Ir(111) deposited on ZnGa<sub>2</sub>O<sub>4</sub>(001) | ML-r2SCAN+rVV10 (remark: this method failed a lab check) | ideal work of separation 1.33 J/m2
tetragonal Ga<sub>2</sub>GeN<sub>4</sub>Zn in I-42m, Ga_Ge–Ge_Ga double antisite, charge: 0 | ML-r²SCAN | site-exchange energy for two neighboring atoms 0.47 eV
Ag(001) on SiO2(001) (α-cristobalite structure) | ML-r2SCAN+rVV10 with HSE06 band edges | Schottky barrier height for electrons 3.43 eV
tetragonal Cr<sub>3</sub>N<sub>4</sub>O<sub>2</sub>Ta<sub>6</sub> in P4/nmm, (001) surface | ML-r2SCAN+D4 | vacuum work function 3.10 eV
trigonal BiCoSi<sub>2</sub> in P-3m1 | ML-r2SCAN+rVV10 | estimated band gap 0.00 eV
monoclinic dinickel germanide in Cm | ML-r²SCAN | estimated band gap 0.00 eV
high-pressure spodumene (AlLiO<sub>6</sub>Si<sub>2</sub>), migration of the Si vacancy, ion charge: 2, path: the easiest | ML-HSE06 on a learned potential's paths | migration energy 2.01 eV
orthorhombic beryllium aluminate in Pmma | ML-r²SCAN | ion-clamped dielectric constant 3.03